# Predictions of a model fitted to DFT (not simulated directly)

crystal	space group	functional	static dielectric constant ε<sub>0</sub>
Al<sub>3</sub>MoO<sub>6</sub>	P2<sub>1</sub>/m, monoclinic	ML-r²SCAN+U, with HSE06's ε∞	8.5
AsO<sub>6</sub>SbZn	P4<sub>2</sub>nm, tetragonal	ML-r2SCAN	12.5
Ba<sub>3</sub>H<sub>6</sub>O<sub>3</sub>Sc<sub>2</sub>	R-3c, rhombohedral	ML-r2SCAN	15.6
Cu<sub>4</sub>O<sub>5</sub>V	I4/m, tetragonal	ML-r²SCAN+U, with HSE06's ε∞	32.2